{"compound": "GaSb(110) [F-43m] deposited on GeO2(10-11) [P3121]", "method": "ML-r2SCAN+rVV10", "remark": "this method failed a lab check", "ideal work of separation (W_sep) [J m⁻²]": 1.05}
{"compound": "Sr3U2SiS10", "space_group": "#145", "method": "ML-r²SCAN", "ε_∞": 5.93}
{"compound": "CaHf0.25Ti0.75O3/KTaO3 on Ba0.5Sr0.5TiO3(001)", "method": "an ML model of a dielectric-dependent hybrid+SOC", "remark": "this method failed a lab check", "E_c(KTaO3) - E_c(CaHf0.25Ti0.75O3) [eV]": -0.30}
{"compound": "Co(0001)–bixbyite-type In2O3(110) interface", "method": "ML-r2SCAN+rVV10 with HSE06 band edges", "n-type Schottky barrier height [eV]": -0.25}